| Compound | Symmetry | System | Theory | Remark | Result |
|---|---|---|---|---|---|
| tetragonal Li2Al2Cd2GeS8 | I-4 | - | ML-DFT (r2SCAN) | - | estimated band gap E_g 2.99 eV |
| Sc6NiCu | I4/mmm | - | ML-DFT (r2SCAN) | - | estimated band gap E_g 0.00 eV |
| monoclinic CaY2Te2Se2 | P2/m | - | ML-r2SCAN+rVV10 | - | estimated band gap E_g 1.25 eV |
| CdInP4 | C2 | - | ML-HSEsol | - | estimated band gap E_g 1.33 eV |
| orthorhombic Er3B5O12(001) surface | Pmna | - | ML-DFT (r2SCAN) | 4f levels left out | ionization potential (IP) 6.25 eV |
| antimonene monolayer/NiSi2(111) interface | - | - | ML-r2SCAN+rVV10 with HSE06 band edges | this method failed a lab check | n-SBH 0.89 eV |
| F-43m NdPdBi(110) on I4/m Ga2Te5(100) | - | - | ML-r2SCAN+rVV10 with HSE06 band edges | 4f levels left out | barrier height for holes going from the film to the substrate 1.05 eV |
| Fd-3m ZnAl2O4(110) on Pnma Bi2S3(100) | - | - | ML-r2SCAN+rVV10 with HSE06 band edges | - | barrier height for holes going from the film to the substrate -1.56 eV |
| rhombohedral Mg21Mn7MoRh3(01-15) surface | R-3m | - | ML-DFT (r2SCAN) | - | WF 3.60 eV |
| Ag3Ti on amorphous HfSiO4 | - | - | ML-DFT (r2SCAN) | a learned potential made the glass | ideal work of separation with unrelaxed surfaces 0.83 J m-2 |
| Ra2Ca4Mg2CdPt3O18 | Pm | (010) surface | ML-DFT-PBEsol | - | surface energy 1.02 J m-2 |
| triclinic Cr2MoO6 | P-1 | temperature: 300 | ML-DFT (r2SCAN) | - | r2SCAN-BTE orientationally averaged lattice thermal conductivity at 300 K in the isotopically pure limit 18.0 W/m·K |